compound & space group & theory & refractive index at 589 nm (along c) \\
\hline
Sr3CaSb2S & Immm & ML-r2SCAN+rVV10 shifted to the HSE06 gap & 3.45 \\
OsCa$_{3}$LiO$_{6}$ & R$\bar{3}$c & ML-r2SCAN shifted to the HSE06 gap & 2.23 \\
ScK$_{2}$FrO$_{3}$ & Pmmn & ML-r2SCAN shifted to the HSE06 gap & 1.80 \\
AgAs$_{4}$ & P4$_{1}$2$_{1}$2 & ML-r2SCAN shifted to the HSE06 gap & 4.23 \\
SnZnBi$_{2}$O$_{6}$ & R3 & ML-r2SCAN shifted to the HSE06 gap & 2.30 \\
WCoY$_{2}$O$_{6}$ & R3 & ML-r2SCAN+U shifted to the HSE06 gap & 2.29 \\
AlBaSiO$_{4}$F & P2$_{1}$/c & ML-r2SCAN shifted to the HSE06 gap & 1.63 \\
BiGaCoS4 & P4/nnc & ML-r2SCAN+rVV10 shifted to the HSE06 gap & 3.04 \\
V$_{2}$Zr$_{3}$LiBa$_{2}$N$_{9}$ & C2/m & ML-r2SCAN shifted to the HSE06 gap & 2.89 \\
MoFeBa$_{3}$O$_{7}$ & I4mm & ML-r2SCAN+U shifted to the HSE06 gap & 2.35 \\
SrCa$_{2}$Se$_{3}$ & P$\bar{3}$m1 & ML-r2SCAN+rVV10 shifted to the HSE06 gap & 2.33 \\
SnC & R3m & ML-r2SCAN shifted to the HSE06 gap & 3.25 \\
Sr2GeO4 & Fddd & ML-r2SCAN shifted to the HSE06 gap & 1.75 \\
PbCuAlO4(OH) & P212121 & ML-r2SCAN shifted to the HSE06 gap & 2.13 \\
CdK$_{2}$O$_{2}$ & P2$_{1}$/c & ML-r2SCAN shifted to the HSE06 gap + SOC & 1.96 \\
HfNi$_{3}$O$_{5}$ & Cm & ML-r2SCAN+U shifted to the HSE06 gap & 2.16 \\
Tl$_{2}$FrF$_{7}$ & Cmmm & ML-r2SCAN shifted to the HSE06 gap & 1.66 \\
CaGe(AsO4)2 & C2/m & ML-r2SCAN shifted to the HSE06 gap & 1.81 \\
PtMgCa$_{3}$O$_{6}$ & R$\bar{3}$c & ML-r2SCAN shifted to the HSE06 gap & 2.11 \\
In$_{2}$YLiNa$_{2}$S$_{6}$ & C2/m & ML-r2SCAN shifted to the HSE06 gap & 2.40 \\
TiMn$_{2}$O$_{4}$ & Pnma & ML-r2SCAN shifted to the HSE06 gap & 2.11 \\
Li$_{2}$BGaS$_{4}$ & I$\bar{4}$ & ML-r2SCAN shifted to the HSE06 gap & 2.25 \\
Rb7Nd2Ag3Pb3Se14 & P-42m & ML-r2SCAN+rVV10 shifted to the HSE06 gap & 2.81 \\
Li$_{2}$K$_{2}$SO & I$\bar{4}$m2 & ML-r2SCAN+rVV10 shifted to the HSE06 gap & 1.83 \\
PbZn(SeO3)2 & Cmc21 & ML-r2SCAN+U shifted to the HSE06 gap & 1.97 \\
TaNa$_{3}$Se$_{4}$ & Pnma & ML-r2SCAN+rVV10 shifted to the HSE06 gap & 2.44 \\
InCsGeCl$_{6}$ & P312 & ML-r2SCAN+rVV10 shifted to the HSE06 gap & 1.78 \\
Bi$_{2}$EuO$_{4}$F & P4/mmm & ML-r2SCAN shifted to the HSE06 gap & 2.12 \\
GaTeBr & Pnnm & ML-r2SCAN+rVV10 shifted to the HSE06 gap & 2.77 \\
Sr$_{8}$MgP$_{6}$ & R$\bar{3}$ & ML-r2SCAN+rVV10 shifted to the HSE06 gap & 3.14 \\
InAgSiSe$_{4}$ & I$\bar{4}$ & ML-r2SCAN shifted to the HSE06 gap & 2.83 \\
Fe4Co3As3Ir3O24 & P-1 & ML-r2SCAN+U shifted to the HSE06 gap & 2.50 \\